ML h-BN in contact with NbSe2
functional: ML-r2SCAN+rVV10
work of separation without relaxation: 0.27 J m-2

monolayer ZrS2 on CoSi2(110)
functional: ML-r2SCAN+rVV10
work of separation without relaxation: 0.78 J m-2

ML HfSe2 in contact with Y (0001)
functional: ML-r2SCAN+rVV10
work of separation without relaxation: 2.13 J m-2

ML MoS2 in contact with TiSe2
functional: ML-r2SCAN+rVV10
work of separation without relaxation: 0.28 J m-2

ML WSe2 in contact with In (001)
functional: ML-r2SCAN+rVV10
work of separation without relaxation: 0.37 J m-2

ML α-In2Se3 (octahedral In down) in contact with ZrC (100)
functional: ML-r2SCAN+rVV10
work of separation without relaxation: 0.70 J m-2

ML SnSe in contact with Sn (101)
functional: ML-r2SCAN+rVV10
work of separation without relaxation: 0.54 J m-2

ML BiOBr in contact with ZrC (100)
functional: ML-r2SCAN+rVV10
work of separation without relaxation: 0.38 J m-2

monolayer WSSe (S side down) on VTe2
functional: ML-r2SCAN+rVV10
work of separation without relaxation: 0.29 J m-2

ML PdSe2 in contact with Sc (10-10)
functional: ML-r2SCAN+rVV10
work of separation without relaxation: 6.50 J m-2

ML PtTe2 in contact with PdBi2
functional: ML-r2SCAN+rVV10
work of separation without relaxation: 0.46 J m-2

ML MoSSe (Se side down) in contact with Ti2CCl2
functional: ML-r2SCAN+rVV10
work of separation without relaxation: 0.29 J m-2

ML ZrS2 in contact with Sb (0001)
functional: ML-r2SCAN+rVV10
work of separation without relaxation: 0.28 J m-2

monolayer ZrS3 on Sn(101)
functional: ML-r2SCAN+rVV10
work of separation without relaxation: 0.34 J m-2

ML BiOCl in contact with Ru (0001)
functional: ML-r2SCAN+rVV10
work of separation without relaxation: 0.58 J m-2

monolayer GaTe on TaSe2
functional: ML-r2SCAN+rVV10
work of separation without relaxation: 0.26 J m-2

ML GaS in contact with Pt (100)
functional: ML-r2SCAN+rVV10
work of separation without relaxation: 1.28 J m-2

ML ZrNCl in contact with ZrC (100)
functional: ML-r2SCAN+rVV10
work of separation without relaxation: 0.52 J m-2

monolayer WSSe (Se side down) on HfTe2
functional: ML-r2SCAN+rVV10
work of separation without relaxation: 0.27 J m-2

ML GeSe in contact with In (101)
functional: ML-r2SCAN+rVV10
work of separation without relaxation: 0.54 J m-2

monolayer antimonene on Cu(110)
functional: ML-r2SCAN+rVV10
work of separation without relaxation: 1.31 J m-2

ML arsenene in contact with Co (0001)
functional: ML-r2SCAN+rVV10
work of separation without relaxation: 1.54 J m-2

ML SnO in contact with Al (111)
functional: ML-r2SCAN+rVV10
work of separation without relaxation: 0.46 J m-2

ML h-BN in contact with Nb2CS2
functional: ML-r2SCAN+rVV10
work of separation without relaxation: 0.30 J m-2

ML GeSe in contact with Cd (10-10)
functional: ML-r2SCAN+rVV10
work of separation without relaxation: 0.55 J m-2

ML MoS2 in contact with Ru (10-10)
functional: ML-r2SCAN+rVV10
work of separation without relaxation: 1.84 J m-2

monolayer BiOCl on W(100)
functional: ML-r2SCAN+rVV10
work of separation without relaxation: 1.04 J m-2

monolayer PtTe2 on V(110)
functional: ML-r2SCAN+rVV10
work of separation without relaxation: 2.19 J m-2

ML ZrSe3 in contact with ZrTe2
functional: ML-r2SCAN+rVV10
work of separation without relaxation: 0.28 J m-2

ML ZrSe2 in contact with VN (100)
functional: ML-r2SCAN+rVV10
work of separation without relaxation: 0.73 J m-2

ML MoSe2 in contact with Ir (111)
functional: ML-r2SCAN+rVV10
work of separation without relaxation: 1.24 J m-2

ML InSe in contact with VSe2
functional: ML-r2SCAN+rVV10
work of separation without relaxation: 0.25 J m-2